We used a machine-learned model to estimate what the named method would give for every value below; these are not calculations or measurements. Some random noise has been added.

System: In(101) bonded to caesium chloride-structured RuSi(110) with boron at an areal density of 2.8 nm^-2 in between (remark: this method has passed no lab check, and failed one on pairs that react); functional: surrogate r2SCAN+rVV10; relaxed work of adhesion: 1.7 J/m².
In the case of Pd(111) on ZrO2(111) (baddeleyite type) with boron at a dose of 1.3e15 cm^-2 between them (remark: this method failed a lab check: a work of adhesion's change between two substrates), the interfacial work of separation from surrogate r2SCAN+rVV10 is about 1.7 J/m².
System: Al(111) on rock salt-structured HfC(110) with 1.0e15 atoms/cm² of magnesium trapped beneath the film (remark: not checked against measurements); functional: surrogate r2SCAN; relaxed work of adhesion: about 1.6 J/m².
If surrogate HSE06 is used for the (Hᵢ–Si_Be) defect complex in bromellite (beryllium oxide), the resulting binding energy (positive = bound) for neutral pair from neutral constituents is 0.3 eV.
Surrogate HSE06 puts the complex binding energy (positive if bound) for neutral defects for the N(Si)-Pt(i) associate in zinc-blende Si0.5Ge0.5 (alloy in an ordered configuration) at 1.1 eV.
As for the Na (bcc)/Ge(110) interface with a substitutional bismuth atom (remark: an idealized interface), the interfacial segregation energy with surrogate r2SCAN comes out at -1.4 eV.
Based on surrogate HSE06, the complex binding energy (neutral pair from neutral constituents, positive means attraction) for the La(Ga)-Ti(Ga) complex in gallium antimonide is estimated at 1.2 eV.
The surrogate r2SCAN interface segregation energy for substitutional selenium on the Si site at the buried interface of ZrGe2-covered Si(100) (remark: an idealized interface) is -1.9 eV.
Next is an extra titanium atom between lattice sites placed at the NbGe2 (CrSi2 type)-on-Si(100) interface (remark: an idealized interface), where surrogate r2SCAN puts the interfacial dopant segregation energy at -1.9 eV.
At the surrogate r2SCAN level, the relaxed work of adhesion for the Cu(111)/TaN-terminated TaN(11-21) (ε-TaN type) junction incorporating aluminum at a dose of 8.6e14 cm^-2 (remark: not checked against measurements) is 2.69 J/m².
The binding energy (positive if they attract) (between neutral defects) for the Ru_Mo–Cl_S complex in 2H-molybdenum(IV) sulfide (P6_3/mmc), according to surrogate HSE06, is 1.2 eV.
